amorphous SnAlPbOx (Sn:Al:Pb = 43:29:28) / ML-r²SCAN+rVV10 (remark: a learned potential made the glass) / energy of formation: -2.12 eV per atom
I4/mmm WSi2(001) on Cmcm HfSi(111) / ML-r²SCAN+rVV10 (remark: this method failed a lab check) / ideal work of separation (W_sep): 3.24 J m⁻²
Ir₃LaO₁₂Sr₂ in R3̄m, no. 166 / ML-r²SCAN / B0: 114 GPa
amorphous Mo49B42W9 / ML-r²SCAN (remark: a learned potential made the glass) / energy of formation: -0.07 eV per atom
AgC₃K₂N₃S₃ in P2₁/c, no. 14 / ML-r²SCAN / electron effective mass: 1.49 m_0
monolayer MoSSe (S side down) on HfTe2 / ML-r²SCAN+rVV10 / unrelaxed separation energy per unit area: 0.26 J m⁻²
monoclinic MgGeO₃(111̄) covered by tetragonal InGaAs₂(100) [zincblende (110)] / ML-r²SCAN+rVV10 (remark: this method failed a lab check) / ideal work of separation (W_sep): 0.72 J m⁻²
Ge6B7As6N7 in P-6 / an ML model of an optimally tuned hybrid with spin-orbit coupling / estimated band gap: 1.73 eV
AlC₂Zn₃ in Cm, no. 8 / ML-r²SCAN / G-modulus: 64 GPa
Ge₆H₄N₄O₂Zn in P2₁2₁2₁, no. 19 / ML-r²SCAN+rVV10 / valence-band hole effective mass: 1.66 m_0
Al₅Si₃ in P6₃/mcm, no. 193, Al vacancy (V_Al) diffusion, path: the easiest / ML-r²SCAN on a learned potential's paths / Em: 0.56 eV
C₅Nb₃Sb₇W in Pm3̄m, no. 221 / ML-r²SCAN+rVV10 / G-modulus: 71 GPa
amorphous Al-Si-Na-O-N (cation ratio Al:Si:Na = 53:40:7, N/(N+O) = 0.36) / ML-r²SCAN+rVV10 (remark: a learned potential made the glass) / energy of formation: -2.34 eV per atom
amorphous Sn68C21Ge5Ba6 oxide / ML-r²SCAN (remark: a learned potential made the glass) / εs: 12.5
Y3GaO6 in Cmc21, interstitial Y / ML-HSE (remark: further charges may be stable) / charge-state transition level (+/0) referenced to the VBM: 4.81 eV
Zn₀.₂₅Cd₀.₇₅S₀.₈₇₅Se₀.₁₂₅/Al₀.₆₂₅Ga₀.₃₇₅As₀.₆₈₇₅Sb₀.₃₁₂₅ heterostructure on Hg₀.₃₁₂₅Cd₀.₆₈₇₅S(001) / ML-HSE06 + spin-orbit coupling (remark: this method failed a lab check) / conduction band offset Ec(Al₀.₆₂₅Ga₀.₃₇₅As₀.₆₈₇₅Sb₀.₃₁₂₅) − Ec(Zn₀.₂₅Cd₀.₇₅S₀.₈₇₅Se₀.₁₂₅): 0.90 eV
BrCu₂La₂ in P6̄m2, no. 187, (101̄2)-oriented surface / ML-r²SCAN / surface energy per unit area: 0.73 J m⁻²
Hg₀.₆₈₇₅Zn₀.₃₁₂₅Se₀.₁₂₅Te₀.₈₇₅/Zn₀.₄₃₇₅Mg₀.₅₆₂₅Te heterostructure on CdTe(001) / ML-HSE06 + spin-orbit coupling (remark: this method failed a lab check) / valence band offset Ev(Hg₀.₆₈₇₅Zn₀.₃₁₂₅Se₀.₁₂₅Te₀.₈₇₅) − Ev(Zn₀.₄₃₇₅Mg₀.₅₆₂₅Te): 0.65 eV
Al₃CdSb₅ in P2/c, no. 13 / ML-r²SCAN+rVV10 / formation energy: -0.10 eV per atom
CrMg₁₄NiO₁₆ in Pmmm, no. 47 / ML-r²SCAN+U / B0: 169 GPa
spinel Ag₂MoO₄(111) with a wurtzite-stannite Cu₂MgSiS₄(110) overlayer / ML-r²SCAN+rVV10 with HSE06 band edges / valence band offset Ev(Cu₂MgSiS₄) − Ev(Ag₂MoO₄): 0.78 eV
Ga₂KSn in C2/m, no. 12 / ML-r²SCAN+rVV10 / B0: 34.0 GPa
BaInLaNY in P3̄, no. 147 / ML-HSE / estimated band gap: 0.00 eV
Hf₃InCH in P3̄m1, no. 164 / ML-r²SCAN / ωp: 3.35 eV